Machine-learning estimates, not calculations

When one Ge atom in place of a host Be atom immediately neighbouring substitutional B on the Be site in wurtzite BeO [P63mc] is calculated with ML-predicted HSE06 (remark: shallow levels aren't counted), the transition level above valence band (-1/-3) is 8.17 eV.

We ran ML-predicted HSE06 on the first-neighbour pair formed by the Ti-on-Sn substitution and the Sn monovacancy in rutile SnO2 [P42/mnm] (remark: shallow levels aren't counted) and found that its ε(-1/-3) above the valence band maximum is 2.28 eV.

We ran ML-HSE06 on a sodium interstitial beside a titanium atom occupying a hafnium site in HfZrO4 [Pc] (an ordered alloy) (remark: shallow levels aren't counted) and found that its +2/+1 thermodynamic level (from VBM) is 0.48 eV.

When a single Ga atom replacing W in the first coordination shell of a single Nb atom replacing W in 2H-WSe2 is calculated with ML-estimated HSE06 (remark: shallow levels aren't counted), the E(-1/-2) − E_VBM is 0.69 eV.

When P on Si's site next to interstitial vanadium (V, which isn't a vacancy) in α-quartz SiO2 [P3221] is calculated with ML-HSE06 (remark: shallow levels aren't counted), the (2+/3+) defect level above the top of the valence band is 2.35 eV.

When the 1NN complex of a single Ni interstitial with substitutional B on the Ga site in beta-Ga2O3 [C2/m] is calculated with ML-HSE06 (remark: shallow levels aren't counted), the ε(+1/0) above the valence band maximum is 3.35 eV.

We ran ML-estimated HSE06 on the nearest-neighbour configuration of one Cl atom in an interstitial position and Sn on the Al sublattice in α-Al2O3 (remark: shallow levels aren't counted) and found that its ε(0/-2) above the valence band maximum is 6.1 eV.

When Zr on Ga's site next to interstitial Ni in wurtzite GaN is calculated with ML-HSE06 (remark: shallow levels aren't counted), the E(+3/+2) − E_VBM is 0.23 eV.

We ran ML-predicted HSE06 on the 1NN complex of the F_S substitutional defect with Si occupying one Mo site in bulk 2H-MoS2 (remark: shallow levels aren't counted) and found that its ε(-1/-2) − E_V is 1.42 eV.

We ran ML-predicted HSE06 on Sc on the Mg site beside Sb at a Mg site in MgO [Fm-3m] (remark: shallow levels aren't counted) and found that its transition level above valence band (+2/0) is 4.94 eV.

We ran ML-predicted HSE06 on a complex of Te substituting for Sb and a Cu interstitial in zinc-blende GaSb [F-43m] (remark: shallow levels aren't counted) and found that its transition level above valence band (+2/0) is 0.62 eV.

We ran ML-HSE06 on the 1NN complex of As on the Hf sublattice with substitutional I on the O site in zircon-type HfSiO4 (remark: shallow levels aren't counted) and found that its (+2/0) level measured from the valence band maximum is 3.24 eV.